# Neural-network predictions for real and hypothetical materials (not calculations)

Mg2HgNi3O6 in P-1; ML-r²SCAN+U; predicted gap slope with log volume -1.65 eV
BaRh2O4 in I4_1/amd; ML-r²SCAN+U; predicted gap slope with log volume -1.43 eV
C15H12ClN3O4 in Cc; ML-r²SCAN+rVV10; predicted gap slope with log volume 1.08 eV
RbAgS in P2; ML-r²SCAN+rVV10; predicted gap slope with log volume -0.59 eV
SrCaNiF6 in P-31c; ML-DFT-r2SCAN; predicted gap slope with log volume -0.87 eV
Al2AsP in R3m; ML-DFT-r2SCAN; predicted gap slope with log volume 1.43 eV
NaBi(NO3)Cl3 in P2_1/c; ML-DFT-r2SCAN; predicted gap slope with log volume 1.27 eV
Lu7Pa8AuO32 in Pmmn; ML-DFT-r2SCAN; predicted gap slope with log volume -0.48 eV
LaPd2F11 in I4/mcm; ML-DFT-r2SCAN; predicted gap slope with log volume -1.07 eV
CaAgSI in P4_32_12; ML-DFT-r2SCAN; predicted gap slope with log volume -1.86 eV
YBiO3 in P6_3/mmc; ML-DFT-r2SCAN; predicted gap slope with log volume -0.51 eV
Sr2YScTe5 in Cmc2_1; ML-r²SCAN+rVV10; predicted gap slope with log volume 3.53 eV
CsReO3S in P2_1/c; ML-DFT-r2SCAN; predicted gap slope with log volume 0.74 eV
Sc4N2SeS2 in C2/m; ML-DFT-r2SCAN; predicted gap slope with log volume 2.76 eV
NaCaMg2(HPO4)2(PO4) in C2/c; ML-r²SCAN+U; predicted gap slope with log volume -6.94 eV
ScPSe3S in P-1; ML-r²SCAN+rVV10; predicted gap slope with log volume 1.76 eV